Every entry in this file is a machine-learned estimate of what the listed functional would return, not a calculated or measured result. Some random noise has been added.

In the case of B occupying one Si site where Rh (fcc) meets Si(001) (remark: an idealized interface), the minimum segregation energy (interface minus semiconductor interior, at the most favourable site) from ML-predicted r2SCAN is about -0.7 eV.
For the binding energy (neutral pair relative to its separate neutral parts, positive if bound) for a single Li atom replacing W and the Na interstitial in adjacent positions in the bulk 2H-WSe2 lattice, the ML-predicted HSE06 value is about 1.6 eV.
For the segregation energy per dopant atom for a single Mg atom replacing Si at the interface of Si(001) with an overlayer of amorphous Nb2O5 (remark: an idealized interface; a learned potential made the glass), the ML-predicted r2SCAN value is -2.9 eV.
The work of separation for the Bi(0001)/Fe2P-type Pd2Si(0001) stack with a sheet density of 4.8e14 H atoms per cm² between the layers (remark: this method has passed no lab check, and failed one on pairs that react), according to ML-predicted r2SCAN+rVV10, is 0.84 J/m2.
In ML-predicted HSE06, the pair binding energy (neutral charge states, negative if unbound) associated with Mg occupying one Ge site in the first coordination shell of W occupying one Si site in SiGe (F-43m) is about 2.16 eV.
For the defect-pair binding energy (all species neutral, positive for attraction) for the 1NN complex of the V_Te defect with a single Ca atom replacing Te in monolayer MoTe2, the ML-predicted HSE06 value is about 0.6 eV.
For one Zr atom in an interstitial position in the interfacial region of TaPt2/Si(001) (remark: an idealized interface), the ML-predicted r2SCAN interface segregation energy (lowest-energy interface site minus semiconductor bulk site) is -2.3 eV.
Note on the Ru(0001)-on-X2 oxyorthosilicate-type Y2SiO5(-111) interface carrying H at 6.6 atoms per nm² (remark: this method failed a lab check: a work of adhesion's change between two substrates): relaxed separation work with ML-predicted r2SCAN+rVV10 is 0.97 J/m2.
Next is the In(101)/YF3(111) (β-YF3 structure) stack with 3/4 ML of B between the layers (remark: this method failed a lab check: a work of adhesion's change between two substrates), where ML-predicted r2SCAN+rVV10 puts the separation energy per unit area (after relaxation, impurity kept on the side that minimizes the energy) at 0.55 J/m2.
Note on the TiN(001)/PtSi(111) (MnP structure) interface after the addition of an amount of S equivalent to 0.37 ML (remark: not checked against measurements): work of separation after relaxation with ML-predicted r2SCAN is 0.7 J/m².
The neutral-state binding energy that ML-predicted HSE06 assigns to the Pd_Si substitutional defect in the first coordination shell of Hf at a site normally held by Ge in SiGe is 2.17 eV.
For an interface between V3Pt and Si(111) containing Ga on a host lattice site (remark: an idealized interface), the ML-predicted r2SCAN segregation energy (negative when the best interface site is more stable than a site inside the semiconductor) is -0.86 eV.
Evaluating the best-site segregation energy for the V3Pd/Si(110) heterointerface hosting one H atom in an interstitial position (remark: an idealized interface) with ML-predicted r2SCAN gives -1.30 eV.
